Calculated results with some random noise added

We ran approximate HSE06 on Sn on Si's site next to a vacancy of Si in silicon (remark: the host may rearrange around v_Si(-2)) and found that its binding energy (positive if they attract) (Fermi level at the conduction band's bottom) is 1 eV.

We ran approximate HSE06 on B substituting for Al and a single N interstitial side by side in wurtzite AlN and found that its binding energy (positive if they attract) (B_Al(0) + N_i(+1) → B_Al–N_i(+1)) is 1.35 eV.

We ran approximate HSE06 on a nearest-neighbor pair of a Ga_Hf substitution and Ga in place of one Hf atom in HfZrO4 (space group Pc) (an ordered alloy) (remark: the host may rearrange around Ga_Hf–Ga_Hf(+1); a lower state of Ga_Hf–Ga_Hf(+1) may be missing; the host may rearrange around Ga_Hf(+1)) and found that its binding energy of the pair in charge state +1 is 1.92 eV.

When one Zr atom in place of a host Si atom immediately neighbouring the Na_i defect in low quartz (SiO2) is calculated with approximate HSE06 (remark: the host may rearrange around Zr_Si–Na_i(-1); the host may rearrange around Na_i(-1)), the energy released by the reaction Zr_Si(0) + Na_i(-1) → Zr_Si–Na_i(-1) is 1.14 eV.

When a defect pair of a F-for-C substitution and a vanadium-for-Si substitution in 4H-CSi is calculated with approximate HSE06, the binding energy (positive if they attract) (between neutral defects) is 2.34 eV.

When In substituting for Ga and the Ca-on-Ga substitution side by side in wurtzite GaN (space group P63mc) is calculated with approximate HSE06, the energy gain upon Ca_Ga(+1) + In_Ga(0) → Ca_Ga–In_Ga(+1) is 0.16 eV.

We ran approximate HSE06 on Zr replacing a Hf atom paired with a H interstitial in monoclinic HfO2 and found that its binding energy (positive if they attract) (Zr_Hf(0) + H_i(+1) → Zr_Hf–H_i(+1)) is -0.52 eV.

We ran approximate HSE06 on one C atom in place of a host O atom and the C_Al substitutional defect side by side in α-Al2O3 (remark: the host may rearrange around C_Al–C_O(+4); a level of C_Al–C_O may be missing) and found that its binding energy (positive if they attract) (C_Al(+1) + C_O(+3) → C_Al–C_O(+4)) is 2.66 eV.

We ran approximate HSE06 on the B_Ge-B_Ge pair in diamond-cubic Ge (space group Fd-3m) and found that its energy released by the reaction B_Ge(-1) + B_Ge(-1) → B_Ge–B_Ge(-2) is -0.57 eV.

When Sr at a site normally held by Zr adjacent to Cl substituting for O in monoclinic ZrO2 is calculated with approximate HSE06 (remark: the host may rearrange around Cl_O(+3); the host may rearrange around Sr_Zr(0)), the energy gain upon Cl_O(+3) + Sr_Zr(0) → Cl_O–Sr_Zr(+3) is 1.02 eV.